MgInSn [F-43m]; ML-r2SCAN; elastic constant C12: 44 GPa